These calculated values have been blurred a little, so none is exact

1. monoclinic ZrO₂ (P2₁/c, monoclinic), Al dopant on a Zr site: approximate HSE (0/−1) acceptor level above the valence band 0.89 eV